Machine-learning estimates, not calculations

formula  space group  system  theory  remark  result
wurtzite AlN  P63mc  As on N's site next to interstitial Al  ML-HSE06  -  binding energy (As(N)⁰ + Al(i)¹⁻ -> (As(N)–Al(i))¹⁻, positive = bound) 0.78 eV
cubic Y2O3  Ia-3  Nb on Y's site next to interstitial C  ML-HSE06  -  binding energy (Nb(Y)¹⁺ + C(i)¹⁻ -> (Nb(Y)–C(i))⁰, positive = bound) 2.02 eV
zinc-blende CdTe  -  Be–Br defect pair (Be(Cd)–Br(Te))  surrogate HSE06  -  binding energy (Fermi energy at the conduction band edge, positive = bound) 0.01 eV
wurtzite GaN  P63mc  Sn on Ga's site next to interstitial F  surrogate HSE06  -  binding energy (neutral defects, positive = bound) 3.14 eV
InP  #216  interstitial Pt diffusion, zinc-blende, charge state +1  ML-predicted r2SCAN  -  migration barrier 0.6 eV
beta-Si3N4  -  vacancy–O defect pair (V(N)–O(i))  surrogate HSE06  shallow levels aren't counted  ε(1−/3−) − Ev 4.81 eV
ferroelectric orthorhombic HfO2  -  Ag–La defect pair (Ag(Hf)–La(Hf))  ML-estimated HSE06  shallow levels aren't counted  ε(2−/3−) − Ev 2.04 eV
zinc-blende SiGe  #216  Ta–vacancy defect pair (Ta(Ge)–V(Ge)), alloy with ordered site occupancy  ML-estimated HSE06  shallow levels aren't counted  ε(1−/2−) − Ev 0.89 eV
HfSiO4  #141  interstitial Mn diffusion, zircon-type, charge state +1  estimated HSE06  -  migration barrier 0.64 eV
zinc-blende ZnS  -  Sb–vacancy defect pair (Sb(Zn)–V(S))  ML-predicted HSE06  -  binding energy (neutral defects, positive = bound) 1.47 eV
β-Ga2O3  -  Ca–Si defect pair (Ca(Ga)–Si(O))  ML-HSE06  shallow levels aren't counted  ε(3+/1+) − Ev 2.51 eV
2H-WS2  P63/mmc  B on W's site next to Be on W's site  surrogate HSE06  shallow levels aren't counted  Ec − ε(2−/3−) 0.31 eV
θ-Al2O3  C2/m  Cu on Al's site next to Mg on Al's site  surrogate HSE06  -  binding energy (Cu(Al)¹⁺ + Mg(Al)⁰ -> (Cu(Al)–Mg(Al))¹⁺, positive = bound) 0.39 eV
zinc-blende AlAs  F-43m  Be on Al's site next to S on As's site  ML-predicted HSE06  -  binding energy (Fermi energy at the valence band edge, positive = bound) 0.62 eV
cubic Sc2O3  #206  Be–N defect pair (Be(i)–N(i))  surrogate HSE06  shallow levels aren't counted  ε(0/1−) − Ev 3.62 eV
rhombohedral LaAlO3  R-3c  Fe on La's site next to Ni on Al's site  surrogate HSE06  -  binding energy (Fe(La)¹⁺ + Ni(Al)²⁺ -> (Fe(La)–Ni(Al))³⁺, positive = bound) 0.14 eV
zinc-blende ZnSe  F-43m  Li on Zn's site next to Sn on Zn's site  ML-estimated HSE06  shallow levels aren't counted  Ec − ε(1+/1−) 0.47 eV
SiC  #216  Si-vacancy-assisted migration of Si-site Ba, 3C, charge state -4  estimated r2SCAN  -  migration barrier 4.46 eV
zinc-blende GaP  -  Cl–Cr defect pair (Cl(P)–Cr(i))  surrogate HSE06  -  binding energy (neutral defects, positive = bound) 0.89 eV
fluorite CaF2  -  As–Cd defect pair (As(F)–Cd(Ca))  ML-estimated HSE06  -  binding energy (neutral defects, positive = bound) 1.13 eV
2H-MoS2  P63/mmc  Ca on Mo's site next to Si on Mo's site  ML-estimated HSE06  -  binding energy (Fermi energy at the valence band edge, positive = bound) 1.16 eV
A-La2O3  -  Ca–La defect pair (Ca(La)–La(i))  estimated HSE06  shallow levels aren't counted  ε(1+/0) − Ev 4.5 eV
c-BN  -  Sc–F defect pair (Sc(B)–F(i))  ML-HSE06  shallow levels aren't counted  ε(0/1−) − Ev 1.41 eV
diamond-cubic Ge  #227  In–C defect pair (In(Ge)–C(i))  estimated HSE06  -  binding energy (Fermi energy at the valence band edge, positive = bound) 0.76 eV